Machine-learning estimates:

crystal & symmetry & system & method & remark & result \\
\hline
a-SiO$_{2}$/a-HfO$_{2}$ (oxide layer: 75% Lu + 25% Sr) & - & - & ML-r²SCAN & a learned potential made the glass; this method failed a lab check; the HfO2 is largely crystalline & gate threshold voltage shift -0.497 V \\
bcc Hf & - & isolated Al impurity & ML-r²SCAN & - & enthalpy of dissolution of the solute from its elemental form -0.55 eV \\
O2 Te1 & Pbca, No. 61 & boron on the tellurium site, in the growth environment that most promotes this defect & ML-r2SCAN+rVV10 with HSE06 band edges & further charges may be stable & formation energy with the Fermi level at midgap 2.22 eV \\
indium titanium fluoride (InTiF$_{4}$) & C2/c, No. 15 & (20$\bar{1}$) slab, from the bulk band edges & ML-r2SCAN+U & - & ionization potential 4.90 eV \\
Rb3Ac2AuS4 & P21/c & Rb and Ac on each other's sites, charge: 0 & ML-r²SCAN & - & antisite pair formation energy (nearby sites) 0.75 eV \\
amorphous Fe70B21Cr9 & - & - & ML-r²SCAN & a learned potential made the glass & volumetric mass density 7.22 g/cm^3 \\
Pd2HfO5 & Pm & (111) surface & ML-r²SCAN & - & WF 6.09 eV \\
rubidium nickel palladium sulfide (Rb$_{2}$Ni$_{2}$PdS$_{4}$) & Fmmm, No. 69 & - & ML-r2SCAN+rVV10 & - & effective mass (holes) 3.5 m₀ \\